Machine-learning estimates, not calculations

ML-DFT-r2SCAN gives diffusion of interstitial In in cadmium telluride CdTe (F-43m, #216) (zinc-blende, 3+ charge state) a migration barrier of 0.99 eV.
ML-predicted DFT-HSE06 gives Cd migration by the interstitial mechanism in HfSiO4 (I41/amd) (zircon-type, charge 0) a migration barrier of 0.33 eV.